Q: What does ML-r²SCAN give for Mg2NiZn3 [R-3m]?
A: The 13 component of the elastic stiffness tensor in Voigt notation is 52 GPa.

Task: estimate the ML-r²SCAN result for CaY2Si2 [P-42m].
Answer: E_coh 4.59 eV per atom

Task: estimate the ML-r2SCAN+SOC result for silver(I) metaphosphate (AgPO3) [R-3, no. 148].
Answer: linear spin-splitting coefficient of the conduction band 0.0000 eV Å

Q: What does ML-r²SCAN give for LaGaPdAg2 [I-4m2, no. 119]?
A: The reflectivity (633 nm) is 64.8 %.